Surrogate-model predictions for possibly hypothetical materials.

With ML-DD-RSH-CAM, we obtain for a La_Pd center in La2PdS5 (lanthanum palladium sulfide) in P2_1/c, monoclinic (remark: further charges may be stable) a transition level above valence band (+1/0) of 1.3 eV.
With ML-r2SCAN, we obtain for a (1 0 0) slab of Li2MgSi (lithium magnesium silicide) in P-43m, cubic (from the bulk band edges) an ionization potential of 2.7 eV.
With ML-r2SCAN+rVV10 with HSE06 band edges, we obtain for Nb on W's site in WMoTe2Se2 in P-6m2 (in the growth that favours it most) (remark: further charges may be stable) a formation energy with Fermi level in mid gap of -0.2 eV.
With ML-r2SCAN+rVV10 with HSE06 band edges, we obtain for a V_W center in W2SeO3 in P3m1, trigonal (at the defect's most favorable μ limit) (remark: further charges may be stable) a formation energy with Fermi level in mid gap of 4.2 eV.
Calculations on glassy S40Zn37As23 with ML-r2SCAN+rVV10 (remark: a learned potential made the glass) yield a density of 4.0 g/cm³.
Calculations on β-Al0.75In0.5Ga0.75O3/β-Al1.5In0.25Ga0.25O3 on β-Sc2O3(−201) with an ML model of a dielectric-dependent hybrid+SOC (remark: this method failed a lab check) yield a hole barrier from the first layer into the second of 0.5 eV.
Calculations on glassy Y2O3-Al2O3-TiO2-Nb2O5 (27.6 mol% TiO2, 19 mol% Al2O3 and 11.2 mol% Nb2O5, balance Y2O3) with ML-r2SCAN+rVV10 (remark: a learned potential made the glass) yield a formation energy of -3.5 eV/atom.
Calculations on Nb at infinite dilution in Ta in R-3m, rhombohedral with ML-r2SCAN+rVV10 yield a heat of solution from its element of 0.2 eV.
Calculations on a (2 2 1) slab of ZrBe4 intermetallic in P4/mbm, tetragonal with ML-RPBE yield an adsorption energy of OH by RPBE of -2.0 eV.
With ML-r2SCAN, we obtain for Np(IO3)4 in P4_2/n, tetragonal (remark: without LO-TO splitting) a top optical phonon of 837 cm⁻¹.
Calculations on the PbSn0.75Zr0.25O3/calcium stannate interface on K0.5Ag0.5TaO3(001) with an ML model of a dielectric-dependent hybrid+SOC (remark: this method failed a lab check) yield an electron barrier from the first layer into the second of 0.3 eV.
Calculations on BiICl2 in Cm with ML-r2SCAN+rVV10 yield a mean electron mass of 0.7 electron masses.
With ML-r2SCAN, we obtain for Ca2SeF2 in I4/mmm, tetragonal a mean electron mass of 1.1 electron masses.
With ML-r2SCAN with HSE06 band edges, we obtain for an Au_Zn center in ordered ZnSn0.5Si0.5As2 in I-4, tetragonal (at the defect's most favorable μ limit) (remark: further charges may be stable) a formation energy with Fermi level in mid gap of 0.7 eV.
Calculations on alumina(01−12) (corundum type) with an indium(101) overlayer with ML-r2SCAN+rVV10 (remark: this method failed a lab check) yield a work of separation of 0.6 J/m².
Calculations on Mn2InPaO6 in R3 with ML-r2SCAN yield a bulk modulus of 151 GPa.
With ML-r2SCAN+rVV10 with HSE06 band edges, we obtain for I-42d AgGaSe2(110) on P63/mmc MoSe2(0001) a valence offset (film less substrate) of -0.5 eV.
Calculations on VAu5BeSb3 (vanadium gold beryllium antimonide) in Fmmm, orthorhombic with ML-r2SCAN yield a plasma frequency of 4.0 eV.
With ML-r2SCAN+rVV10, we obtain for phosphorene monolayer on a ruthenium(0001) electrode a unrelaxed work of separation of 3.8 J/m².
Calculations on a (1 1 0) slab of VSi (vanadium silicide) in Pm-3m, cubic with ML-RPBE yield an adsorption energy of C by RPBE of 2.3 eV.
With ML-r2SCAN, we obtain for ScIrFeGa in P212121 a predicted band gap of 0.0 eV.
Calculations on a (0 1 0) slab of AgAuSe (silver gold selenide) in Cmcm, orthorhombic with ML-r2SCAN yield a surface energy of 0.3 J/m².
Calculations on Lu3Si5 on F-terminated diamond(001) with ML-r2SCAN yield an interface energy of -2.9 J/m².
Calculations on Ba7ZnFe8P16O44 in Pm, monoclinic with ML-r2SCAN+U yield a shear modulus of 33 GPa.